* non-crystalline Si25.4Mg5.6Ti4.2O64.8: ML-hybrid DFT (HSE06) (remark: a learned potential made the glass) predicted electronic band gap taking tail states into account 4.50 eV
* AgMgSc2 (No. 225): ML-DFT (r2SCAN) free-carrier plasma frequency 3.85 eV
* La6Zn2Ni21Au36 (Pm-3m), (310) surface: ML-RPBE energy of hydrogen adsorption with the revised Perdew–Burke–Ernzerhof (RPBE) functional -0.27 eV
* amorphous Sb48P29Te23: ML-r²SCAN+rVV10 (remark: a learned potential made the glass) modulus of elasticity 29.2 GPa
* Fd-3m MgAl2O4(100) on I-42d SiO2(001): ML-r²SCAN+rVV10 with HSE06 band edges valence-band edge of MgAl2O4 above that of SiO2 0.92 eV
* ZrMn2O6 (No. 58): ML-r²SCAN+U, with HSE06's ε∞ ε(0) 28.5
* Co(0001) on YOF(0001) (rhombohedral oxyfluoride structure): ML-r²SCAN+rVV10 with HSE06 band edges n-type Schottky barrier 3.08 eV
* Mn10Ti10MgN21 (No. 12): ML-DFT (r2SCAN) rigidity modulus 145 GPa
* junction between β-Al1.25In0.25Ga0.5O3 and β-AlIn0.5Ga0.5O3, pseudomorphic on β-Ga2O3(010): an ML model of a dielectric-dependent hybrid + spin-orbit coupling (remark: this method failed a lab check) valence-band edge of β-Al1.25In0.25Ga0.5O3 above that of β-AlIn0.5Ga0.5O3 -0.09 eV
* junction between CdMgS (Cd content 31.25%) and AlGaAs (Al content 87.5%), pseudomorphic on InP(001): ML-HSE06 + spin-orbit coupling (remark: this method failed a lab check) valence-band edge of Cd0.3125Mg0.6875S above that of Al0.875Ga0.125As -1.73 eV
* Fm-3m SnF3(111) on I41/amd HfSiO4(100): ML-r²SCAN+rVV10 (remark: this method failed a lab check) work of separation W_sep 0.86 J m-2
* Pt8Sn8ScLa7S24 (No. 5): ML-hybrid DFT (HSE06) predicted electronic band gap 1.27 eV
* NbN(001) with a Pb(001) overlayer: ML-r²SCAN+rVV10 (remark: this method failed a lab check) work of separation W_sep 0.97 J m-2
* non-crystalline Hf22.9Al8.2Ta3.1O65.8: ML-r²SCAN+rVV10 (remark: a learned potential made the glass) E_form -3.55 eV atom⁻¹
* CsErCdTe3 (Cmcm), Li on Cd's site, in the growth that favours it most: ML-r²SCAN+rVV10 with HSE06 band edges (remark: further charges may be stable) formation energy (EF = Eg/2) -0.41 eV
* NdSnIr4Pt2Rh5 (P4/mmm): ML-DFT (r2SCAN) (remark: without LO-TO splitting) ω_max(Γ) 246 cm-1